Surrogate-model predictions

We ran estimated HSE06 on one Na atom in an interstitial position as a nearest neighbour of interstitial H in 4H-SiC and found that its binding energy with pair and constituents neutral is 2.84 eV.